Estimated by a model fitted to DFT

Within estimated r2SCAN+rVV10, the Au(111)/VN(110) interface (remark: this method has passed no lab check, and failed one on pairs that react) is found to have a W$_{sep}$ of 2.08 J m⁻².